Compound, Symmetry, System, Method, Valence band maximum below the vacuum level [eV]
Rb4RhO4 (101) surface, I4/m, from the bulk band edges, ML-r2SCAN, 2.5